Estimates, from a fitted model

Columns: ML-estimated electron affinity E_A [eV]; ML-estimated band-gap energy [eV]; ML-estimated Debye temperature [kelvin]; ML-estimated compression modulus [GPa]; ML-estimated thermal conductivity [W/m·K]
InAg7Se5: 4.40 0.79 160 51 0.279
Cs3Li2MnBr7: 1.42 4.83 140 15 0.50
CsB: 1.47 2.23 130 11 4.23
Cs2Cd4Te5: 2.86 2.22 130 20 0.491
Si2.82Ti0.18N4: 2.28 4.18 930 220 27.1
CsCa2SnS4Cl: 2.71 3.01 230 27 0.91
H5GeCBr3N2: 3.46 2.98 180 11 1.20
BaAg2SiTe4: 3.87 1.30 150 32 0.52
Cd2.93In0.07Te2: 4.21 0.89 150 36 0.63
cobalt(III) oxide: 4.36 1.51 620 240 17.2
ZnCo(SCN)4: 3.43 3.38 240 20 2.26
CsCu: 1.72 2.35 97 8 4.07
MgAl2Zn4Se5S3: 3.66 3.18 280 55 2.12